Rough figures, taken from calculations and perturbed at random

Formula; Case; Theory; Result
diamond (C); substitutional Si on the C site paired with Si substituting for C at nearest-neighbour distance; approximate HSE06; fixed-charge binding energy for Si_C(0) + Si_C(0) + h⁺ → Si_C–Si_C(+1) -2.83 eV
alpha-Al2O3; F replacing an O atom paired with substitutional Ti on the Al sublattice; approximate HSE06; neutral binding energy 2.58 eV